{"compound": "Na₂MgSiS₄", "space_group": "#82", "method": "ML-r²SCAN shifted to the HSE06 gap", "ν_d": 24}
{"compound": "RbSnO(AsO₄)", "space_group": "#33", "method": "ML-r²SCAN shifted to the HSE06 gap", "ν_d": 46}
{"compound": "YHF₂", "space_group": "#194", "method": "ML-r²SCAN+rVV10 shifted to the HSE06 gap", "ν_d": 50}
{"compound": "Cs₃Rb₂HfF₉", "space_group": "#164", "method": "ML-r²SCAN shifted to the HSE06 gap", "ν_d": 92}
{"compound": "Ti₃Fe₂W₂O₁₂", "space_group": "#160", "method": "ML-r²SCAN+U shifted to the HSE06 gap", "ν_d": 9}
{"compound": "Na3Li6Ta3O13", "space_group": "P422", "method": "ML-r²SCAN shifted to the HSE06 gap", "ν_d": 40}
{"compound": "K₂HgI₃Br", "space_group": "#40", "method": "ML-r²SCAN+rVV10 shifted to the HSE06 gap", "ν_d": 13}
{"compound": "LaFe₁₄Te₆O₁₇", "space_group": "#12", "method": "ML-r²SCAN+U shifted to the HSE06 gap", "ν_d": 8}
{"compound": "CaU₂O₆", "space_group": "#74", "method": "ML-r²SCAN+U shifted to the HSE06 gap", "ν_d": 26}
{"compound": "Ca₄Fe₂AtBr₃Cl₂F₆", "space_group": "#156", "method": "ML-r²SCAN shifted to the HSE06 gap + SOC", "ν_d": 31}
{"compound": "SbCrO3", "space_group": "C2/c", "method": "ML-r²SCAN+U shifted to the HSE06 gap", "ν_d": 15}
{"compound": "Cs₃YNb₂O₈", "space_group": "#164", "method": "ML-r²SCAN shifted to the HSE06 gap", "ν_d": 39}
{"compound": "K₂ZrV₃Co₂O₁₃", "space_group": "#2", "method": "ML-r²SCAN+U shifted to the HSE06 gap", "ν_d": 19}
{"compound": "Sr2BiPO6", "space_group": "P21/c", "method": "ML-r²SCAN shifted to the HSE06 gap", "ν_d": 25}
{"compound": "Ba₂Lu(OH)₇", "space_group": "#15", "method": "ML-r²SCAN shifted to the HSE06 gap", "ν_d": 59}
{"compound": "NH4MgF3", "space_group": "Pnma", "method": "ML-r²SCAN+rVV10 shifted to the HSE06 gap", "ν_d": 115}
{"compound": "SrIn2O4", "space_group": "P4122", "method": "ML-r²SCAN shifted to the HSE06 gap", "ν_d": 22}
{"compound": "Mg2PN3", "space_group": "Cmc21", "method": "ML-r²SCAN shifted to the HSE06 gap", "ν_d": 43}
{"compound": "CoC4H2O4·3H2O", "space_group": "P-1", "method": "ML-r²SCAN+rVV10 shifted to the HSE06 gap", "ν_d": 26}
{"compound": "Al₃Si₂GeTe₉", "space_group": "#75", "method": "ML-r²SCAN shifted to the HSE06 gap", "ν_d": 6}
{"compound": "BiAlV2S8", "space_group": "P-3m1", "method": "ML-r²SCAN shifted to the HSE06 gap", "ν_d": 5.8}
{"compound": "KAgThS3", "space_group": "Cmcm", "method": "ML-r²SCAN+rVV10 shifted to the HSE06 gap", "ν_d": 14}
{"compound": "CaCuMgF₆", "space_group": "#163", "method": "ML-r²SCAN shifted to the HSE06 gap", "ν_d": 97}
{"compound": "Ra₃FeNb₂O₉", "space_group": "#164", "method": "ML-r²SCAN+U shifted to the HSE06 gap", "ν_d": 17}
{"compound": "N12H16O2", "space_group": "P21/c", "method": "ML-r²SCAN+rVV10 shifted to the HSE06 gap", "ν_d": 51}
{"compound": "NaCu₃F₇", "space_group": "#15", "method": "ML-r²SCAN shifted to the HSE06 gap", "ν_d": 39}
{"compound": "NaGdI₄", "space_group": "#15", "method": "ML-r²SCAN+rVV10 shifted to the HSE06 gap", "ν_d": 19}
{"compound": "CsFe(CO₃)₂", "space_group": "#12", "method": "ML-r²SCAN+U shifted to the HSE06 gap", "ν_d": 18}
{"compound": "V₂ZnFe₄PtO₁₂", "space_group": "#8", "method": "ML-r²SCAN+U shifted to the HSE06 gap", "ν_d": 7}
{"compound": "C₂₃H₂₄S₂CoN₅O₂P", "space_group": "#1", "method": "ML-r²SCAN+rVV10 shifted to the HSE06 gap", "ν_d": 26}
{"compound": "Li₂BiSbTe₄", "space_group": "#10", "method": "ML-r²SCAN+rVV10 shifted to the HSE06 gap", "ν_d": 4.6}
{"compound": "RbBi₃SO₇", "space_group": "#61", "method": "ML-r²SCAN shifted to the HSE06 gap", "ν_d": 21}